# Predictions of a model fitted to DFT for known or invented materials (not simulated directly)

Compound & Symmetry & Method & Conduction spin splitting [meV] \\
\hline
Rb2ZrBr6 & #225 & ML-r2SCAN+SOC & 0.0 \\
K3CdZn2F9 & #164 & ML-r2SCAN+SOC & 0.0 \\
Rb6SnPb2I18 & #2 & ML-r2SCAN+SOC & 0.0 \\
Ge15H9VO4S & P-1 & ML-r2SCAN+SOC & 0.0 \\
Fr2AgAlF6 & Fm-3m & ML-r2SCAN+SOC & 0.0 \\
CdS2O7 & #2 & ML-r2SCAN+SOC & 0.0 \\
RaS3 & Aea2 & ML-r2SCAN+SOC & 0.2 \\
CsLaIn4I8 & #82 & ML-r2SCAN+SOC & 7.5 \\
Li4Mn2TlSb2Br13 & #1 & ML-r2SCAN+SOC & 34.8 \\
Sr4Bi3SbTe6S2I4 & P-421m & ML-r2SCAN+SOC & 32.1 \\
Li2BeCeSe4 & Cmc21 & ML-r2SCAN+SOC & 5.4 \\
ordered Cs0.25Rb0.25Na0.5I & #10 & ML-r2SCAN+SOC & 0.0 \\
BaLuAgSe2O & #63 & ML-r2SCAN+SOC & 0.0 \\
ordered AcI1.5Cl1.5 & #174 & ML-r2SCAN+SOC & 0.0 \\
SnTi(SeO3)3 & #19 & ML-r2SCAN+SOC & 2.8 \\
GaPO4 & I-4 & ML-r2SCAN+SOC & 0.0 \\
O4H5N3S & #14 & ML-r2SCAN+SOC & 0.0 \\
Li4Al3Ge3Se12Cl & P-43n & ML-r2SCAN+SOC & 0.0 \\
SrMg2S6 & #15 & ML-r2SCAN+SOC & 0.0 \\
Sr6Hf4Ti3Mn2O25 & P63/mmc & ML-r2SCAN+SOC & 0.0 \\
ordered Cs2Rb0.5Na0.5Al0.5Ga0.5As2 & #2 & ML-r2SCAN+SOC & 0.0 \\
ZnNb2O3(PO4)2 & #15 & ML-r2SCAN+SOC & 0.0 \\
K4InSbCl12 & #123 & ML-r2SCAN+SOC & 0.0 \\
C15H7F3N2OS & #2 & ML-r2SCAN+SOC & 0.0 \\
RbHS2O6F2 & #15 & ML-r2SCAN+SOC & 0.0 \\
Rb2NbOCl5 & #107 & ML-r2SCAN+SOC & 0.0 \\
InSe3 & P-421m & ML-r2SCAN+SOC & 0.4 \\
Na2Pb2O3 & #12 & ML-r2SCAN+SOC & 0.0 \\
Na4Ga2Se5 & P-1 & ML-r2SCAN+SOC & 0.0 \\
C9H17NS2 & #2 & ML-r2SCAN+SOC & 0.0 \\
Cs5V2Se6 & #1 & ML-r2SCAN+SOC & 0.4 \\
C9H16B10O & #2 & ML-r2SCAN+SOC & 0.0 \\